The room-temperature ML-estimated refractive index of LiAlH2CO5 is 1.52.
Nominal ML-estimated heat of formation of CeFTe: -3.1 eV atom⁻¹
Similarly, the ML-estimated band gap of La3ScS6 is 2.06 electron volts.
IIRC the ML-estimated fusion temperature of K3ZnCl5 is around 833 K.
The ML-estimated static permittivity of SrHfSi3O9 (P-6c2) is 8.
In YTi the ML-estimated enthalpy of formation is -0.06 eV/atom at room temperature.
ML-estimated highest phonon frequency ω_max of TlAl5S8 (P-42m) is 515 cm⁻¹ at RT.
The material of interest, Sc0.8Yb0.2Au, has an ML-estimated volume per atom of 21.0 Å³.